Estimated by a model fitted to DFT

cubic Fe₄N(100)/rock-salt NaI(110) interface
functional: ML-predicted r²SCAN+rVV10
remark: this method failed a lab check: work of separation
work per unit area to separate the interface into two free surfaces: 0.65 J m-2

cation-ordered rock-salt Li₃NbO₄(110)/antifluorite K₂S(110) interface
functional: ML-predicted r²SCAN+rVV10
work per unit area to separate the interface into two free surfaces: 0.63 J m-2

tetragonal TaMoN(001)/cubic GaAs(110) interface
functional: ML-predicted r²SCAN+rVV10
remark: this method failed a lab check: work of separation
work per unit area to separate the interface into two free surfaces: 0.81 J m-2

NiGe(011) (MnP type) covered by Cu₃Au(111)
functional: ML-predicted r²SCAN+rVV10
remark: this method has passed no lab check, and failed one on pairs that react
reversible work per unit area to separate the interface into two free surfaces: 2.31 J m-2

Pbam Ru5Si3(100) on P42/nmc ZrO2(001)
functional: ML-predicted r²SCAN+rVV10
remark: this method failed a lab check: work of separation
work per unit area to separate the interface into two free surfaces: 1.62 J m-2

B2 VTc(111)/cubic SrPd₂(111) interface
functional: ML-predicted r²SCAN+rVV10
work per unit area to separate the interface into two free surfaces: 2.53 J m-2

P6/mmm VB2(10-12) on R-3m Ge4As2Te7(0001)
functional: ML-predicted r²SCAN+rVV10
remark: this method failed a lab check: work of separation
work per unit area to separate the interface into two free surfaces: 1.9 J m-2

α2-Ti₃Al(0001)/hexagonal Pm(0001) interface
functional: ML-predicted r²SCAN+rVV10
work per unit area to separate the interface into two free surfaces: 2.82 J m-2

I4/mcm Ta2Si(211) on P213 CoSi(100)
functional: ML-predicted r²SCAN+rVV10
work per unit area to separate the interface into two free surfaces: 3.88 J m-2

Pm-3m MgAg(110) on R-3m As(0001)
functional: ML-predicted r²SCAN+rVV10
work per unit area to separate the interface into two free surfaces: 0.82 J m-2

P42/mnm RuO2(100) on P-421c Pd4Se(110)
functional: ML-predicted r²SCAN+rVV10
work per unit area to separate the interface into two free surfaces: 2 J m-2

P6/mmm NdGa2(0001) on Fm-3m BaF2(111)
functional: ML-predicted r²SCAN+rVV10
remark: this method failed a lab check: work of separation
work per unit area to separate the interface into two free surfaces: 1.04 J m-2